Estimates, from a fitted model

Table. ML-estimated Young modulus [GPa].
C3 Hf1 Mo1 Ti1: 457
La3Ni13.14Mn1.86: 142
W0.58Re0.42: 398
SrFe2As1.43Sb0.57: 83
Ba1 H6 O6 P4: 26.4
La1 O17 Rb12 Si4 Y1: 52
Fe4 Mg5 Sb12 Si6 Y5: 106
Ti2.2Zr0.8GeC2 (P63/mmc, No. 194): 307
Al1.4643Si1.4643Ni2.0495Fe0.022: 196
Ag3 Ba2 O7 Y1: 121
Sm1.3Si2Mg1.7: 131
BaReH4ClO6: 31.8
B2 Ba1 C2: 194
Cl1 H3 Mg2 O3: 62
NdSbO4: 161
Ce3In0.15Ni1.69Sn6.85: 95